| Formula | Space group | Case | Method | Formation energy of a close antisite pair [eV] |
|---|---|---|---|---|
| Sr₃Ge₂O₇ | P2₁/m, monoclinic | (Ge_Sr + Sr_Ge) defect complex, charge: 0 | ML-r2SCAN meta-GGA | 4.9 |